Rough figures, taken from calculations and perturbed at random.

The approximate HSE06 hybrid DFT prediction for the binding energy (> 0 is attractive) for Fermi level at the valence band maximum of an interstitial hydrogen atom paired with antimony substituting for silicon in zinc-blende GeSi (ordered alloy structure) (remark: Sb_Si–H_i can rearrange into a lower defect) is about -0.5 eV.
Evaluating the binding energy (> 0 is attractive) for B$_{\mathrm{Si}}^{-}$ + Sc$_{\mathrm{Si}}^{0}$ → (B$_{\mathrm{Si}}$–Sc$_{\mathrm{Si}}$)$^{-}$ for B on Si's site next to Sc on Si's site in 4H-SiC (P63mc) with approximate HSE06 hybrid DFT gives 0.67 eV.
For zinc substituting for gallium paired with magnesium substituting for gallium in beta-Ga$_2$O$_3$ (C2/m), approximate PBE0 gives the binding energy (> 0 is attractive) for Mg$_{\mathrm{Ga}}^{-}$ + Zn$_{\mathrm{Ga}}^{-}$ → (Mg$_{\mathrm{Ga}}$–Zn$_{\mathrm{Ga}}$)$^{2-}$ as about -0.2 eV.
In the case of boron substituting for silicon paired with boron substituting for silicon in 4H-CSi, the binding energy (> 0 is attractive) for Fermi level at the conduction band minimum from approximate HSE06 hybrid DFT is about -0.33 eV.
The approximate HSE06 hybrid DFT prediction for the binding energy (> 0 is attractive) for Fermi level in the middle of the gap of the hafnium vacancy paired with tungsten substituting for hafnium in monoclinic HfO$_2$ (P2$_1$/c) (remark: W_Hf–v_Hf can rearrange into a lower defect; v_Hf(-4) may not be converged) is about 2.86 eV.
Note on O on N's site next to interstitial N in wurtzite AlN (P63mc) (remark: O_N–N_i(+2) is lower with its parts further apart; the host may rearrange around O_N–N_i(+2)): binding energy (> 0 is attractive) for O$_{\mathrm{N}}^{+}$ + N$_{\mathrm{i}}^{+}$ → (O$_{\mathrm{N}}$–N$_{\mathrm{i}}$)$^{2+}$ with approximate r2SCAN meta-GGA is about -0.9 eV.
At the approximate r2SCAN meta-GGA level, the binding energy (> 0 is attractive) for La$_{\mathrm{Zr}}^{+}$ + Ti$_{\mathrm{Zr}}^{+}$ → (La$_{\mathrm{Zr}}$–Ti$_{\mathrm{Zr}}$)$^{2+}$ for titanium substituting for zirconium paired with lanthanum substituting for zirconium in monoclinic O$_2$Zr (remark: the host may rearrange around La_Zr–Ti_Zr(+2); the host may rearrange around La_Zr(+1)) is about 0.20 eV.
Here the binding energy (> 0 is attractive) for Cl$_{\mathrm{O}}^{-}$ + Mg$_{\mathrm{Cu}}^{+}$ → (Cl$_{\mathrm{O}}$–Mg$_{\mathrm{Cu}}$)$^{0}$ for magnesium substituting for copper paired with chlorine substituting for oxygen in Cu$_2$O (Pn-3m) (remark: Cl_O–Mg_Cu(0) can rearrange into a lower defect; Cl_O–Mg_Cu can rearrange into a lower defect; the host may rearrange around Cl_O(-1)) is given by approximate HSE06 hybrid DFT as about 0.8 eV.
System: N on O's site next to Sr on Hf's site in monoclinic HfO2 (P21/c) (remark: the host may rearrange around N_O–Sr_Hf(+4); N_O–Sr_Hf(+4) may not be converged; the host may rearrange around Sr_Hf(0)); functional: approximate r2SCAN meta-GGA; binding energy (> 0 is attractive) for N$_{\mathrm{O}}^{4+}$ + Sr$_{\mathrm{Hf}}^{0}$ → (N$_{\mathrm{O}}$–Sr$_{\mathrm{Hf}}$)$^{4+}$: about 2.20 eV.
For the binding energy (> 0 is attractive) for Fermi level at the valence band maximum of an interstitial hydrogen atom paired with the nitrogen vacancy in GaN (remark: the atom fills the vacancy), approximate HSE06 hybrid DFT yields about 0.28 eV.
In the case of yttrium substituting for hafnium paired with tungsten substituting for hafnium in HfO$_4$Zr (Pc, ordered alloy structure) (remark: the host may rearrange around Y_Hf(+1)), the binding energy (> 0 is attractive) for Fermi level at the host's own trapped hole's level from approximate HSE06 hybrid DFT is about -0.36 eV.
The value we adopt for the approximate r2SCAN meta-GGA binding energy (> 0 is attractive) for F$_{\mathrm{O}}^{-}$ + H$_{\mathrm{i}}^{-}$ → (F$_{\mathrm{O}}$–H$_{\mathrm{i}}$)$^{2-}$ of an interstitial hydrogen atom paired with fluorine substituting for oxygen in wurtzite BeO is about 0.36 eV.
The table lists the approximate HSE06 hybrid DFT binding energy (> 0 is attractive) for N$_{\mathrm{O}}^{-}$ + Ti$_{\mathrm{Hf}}^{2-}$ → (N$_{\mathrm{O}}$–Ti$_{\mathrm{Hf}}$)$^{3-}$ for titanium substituting for hafnium paired with nitrogen substituting for oxygen in zircon-type HfO$_4$Si as -1.7 eV.
Our approximate HSE06 hybrid DFT estimate of the binding energy (> 0 is attractive) for Fermi level at the valence band maximum for Sb on Ge's site next to interstitial H in rutile GeO2 (P42/mnm) is -0.8 eV.
Within the approximate HSE06 hybrid DFT approximation, the binding energy (> 0 is attractive) for F$_{\mathrm{C}}^{0}$ + vanadium$_{\mathrm{Si}}^{-}$ → (F$_{\mathrm{C}}$–vanadium$_{\mathrm{Si}}$)$^{-}$ for F on C's site next to vanadium (V, which isn't a vacancy) on Si's site in 4H-SiC (P63mc) takes the value 2.22 eV.
Note on B on N's site next to Mg on B's site in h-BN (P63/mmc): binding energy (> 0 is attractive) for B$_{\mathrm{N}}^{0}$ + Mg$_{\mathrm{B}}^{-}$ → (B$_{\mathrm{N}}$–Mg$_{\mathrm{B}}$)$^{-}$ with approximate PBE0 is about 2.4 eV.
